Estimated by a model fitted to DFT

With ML-predicted r²SCAN+rVV10, we obtain for Pnnm PtGe2(101) on Pm-3m ScRh3(100) an ideal work of separation of 3.81 J/m². Calculations on Cu15Si4(100) [I-43d]/LaSe(100) [Fm-3m] with ML-predicted r²SCAN+rVV10 yield an ideal work of separation of 1.78 J/m². Calculations on Mo3Al2C(100) [P4132]/Nb2Se(001) [C2/m] with ML-predicted r²SCAN+rVV10 yield an ideal work of separation of 2.44 J/m². With ML-predicted r²SCAN+rVV10, we obtain for Ta(100) [Im-3m]/LaAlO3(100) [Pm-3m] (remark: this method failed a lab check: work of separation) an ideal work of separation of 2.08 J/m². Calculations on a CuPd(110)/RuO2(101) stack with ML-predicted r²SCAN+rVV10 (remark: this method has passed no lab check, and failed one on pairs that react) yield an ideal work of separation of 1.9 J/m². With ML-predicted r²SCAN+rVV10, we obtain for a RuAl(110)/Li2O(110) stack (remark: this method failed a lab check: a work of adhesion's change between two substrates) an ideal work of separation of 1.41 J/m². With ML-predicted r²SCAN+rVV10, we obtain for Ba3MgNb2O9(11-20) [P-3m1]/BaTiF6(01-12) [R-3m] an ideal work of separation of 1.61 J/m². Calculations on P42/nmc HfO2(100) on R-3m B6O(01-12) with ML-predicted r²SCAN+rVV10 yield an ideal work of separation of 2.74 J/m².